Machine-learning estimates, not calculations

- Co$_2$B (211)/ErMg (100) junction: surrogate r2SCAN+rVV10 work of separation 3.68 J/m2
- Y$_2$C (10$\bar{1}$4)/CsAu (110) junction: surrogate r2SCAN+rVV10 (remark: this method failed a lab check: work of separation) work of separation 1.09 J/m2
- orthorhombic niobium monoboride (010)/rhombohedral barium hexafluorostannate (11-20): surrogate r2SCAN+rVV10 (remark: this method failed a lab check: work of separation) work of separation 2.66 J/m2
- GaP (110)/K$_2$O (110) junction: surrogate r2SCAN+rVV10 work of separation 1.07 J/m2
- Cu$_3$TaSe$_4$ (110)/Si$_3$Ge (112) [diamond structure (110)] junction: surrogate r2SCAN+rVV10 work of separation 1.03 J/m2
- TaB (111)/Zn$_2$PN$_3$ (100) junction: surrogate r2SCAN+rVV10 (remark: this method failed a lab check: work of separation) work of separation 1.89 J/m2
- ZrRu (110)/CoSi (100) junction: surrogate r2SCAN+rVV10 work of separation 4.06 J/m2
- LaCd (110)/KPrTe$_2$ (10$\bar{1}$4) junction: surrogate r2SCAN+rVV10 (remark: this method failed a lab check: work of separation) work of separation 0.84 J/m2
- Fm-3m Rh(111) on Fd-3m YRh2(110): surrogate r2SCAN+rVV10 work of separation 4.04 J/m2
- Cd (10$\bar{1}$0)/TaN (11$\bar{2}$0) [P$\bar{6}$2m] junction: surrogate r2SCAN+rVV10 work of separation 1.19 J/m2
- SrSi$_6$N$_8$ (100)/MgSb$_2$O$_6$ (100) junction: surrogate r2SCAN+rVV10 work of separation 3.36 J/m2
- Ir$_3$Si (001)/YCu$_5$ (10$\bar{1}$0) junction: surrogate r2SCAN+rVV10 work of separation 4.38 J/m2
- Y$_3$Ge$_5$ (001)/ErMg (110) junction: surrogate r2SCAN+rVV10 work of separation 2.26 J/m2
- DyH$_2$ (111)/V$_3$Si (100) junction: surrogate r2SCAN+rVV10 work of separation 2.54 J/m2
- ScVO$_4$ (100)/Te (10$\bar{1}$0) junction: surrogate r2SCAN+rVV10 work of separation 0.32 J/m2
- Fe (110)/SrO (110): surrogate r2SCAN+rVV10 (remark: this method failed a lab check: a work of adhesion's change between two substrates) work of separation 1.51 J/m2
- Pm-3m PrCd(111) on Pnma Pt2Ge3(100): surrogate r2SCAN+rVV10 work of separation 3.03 J/m2
- Fd-3m Ge(110) on P63mc ZnO(11-20): surrogate r2SCAN+rVV10 work of separation 1.55 J/m2
- Fm-3m Co2MnSi(110) on F-43m ZnSe(110): surrogate r2SCAN+rVV10 (remark: this method failed a lab check: work of separation) work of separation 1.55 J/m2
- TbZn (100)/CuAl$_2$ (110) junction: surrogate r2SCAN+rVV10 work of separation 2.78 J/m2
- Pd$_{13}$Te$_3$ (111)/Ti$_2$GaC (0001) junction: surrogate r2SCAN+rVV10 work of separation 4.23 J/m2
- Xe (111)/NdAlO$_3$ (01$\bar{1}$2) junction: surrogate r2SCAN+rVV10 work of separation 0.25 J/m2
- ScAlN$_2$ (100) [wurtzite (11-20)]/LaBO$_3$ (011) junction: surrogate r2SCAN+rVV10 work of separation 1.65 J/m2
- Ti$_5$Se$_4$ (110)/ZrH$_2$ (101) junction: surrogate r2SCAN+rVV10 work of separation 1.23 J/m2
- Al (100)/Cu (111) junction: surrogate r2SCAN+rVV10 work of separation 3.05 J/m2
- Fm-3m Ca(100) on P4/mmm MnPt(110): surrogate r2SCAN+rVV10 work of separation 2.53 J/m2
- Ti$_2$AlN (0001)/Ir$_3$Ge$_7$ (110) junction: surrogate r2SCAN+rVV10 work of separation 4.3 J/m2